Machine-learning estimates, not calculations

We ran surrogate HSE06 on a hafnium dopant on an indium site complexed with an indium monovacancy in cubic In2O3 and found that its association energy (positive means attraction) for Hf_In (q = +1) + V_In (q = -3) → (Hf_In-V_In) (q = -2) is 1.51 eV. When Sc on W's site next to interstitial Mn in 2H-WSe2 in P63/mmc is calculated with ML-predicted HSE06, the association energy (positive means attraction) for Sc_W (q = -1) + Mn_i (q = +2) → (Sc_W-Mn_i) (q = +1) is 2.2 eV. We ran surrogate HSE06 on a fluorine dopant on an oxygen site complexed with an interstitial chromium atom in B4 ZnO (remark: shallow levels aren't counted) and found that its (4+/3+) thermodynamic transition level below the conduction band edge is 2.34 eV. When Sc migration by the interstitial mechanism in SiC in P63mc (4H, charge +3) is calculated with ML-predicted r2SCAN, the migration barrier is 2.36 eV.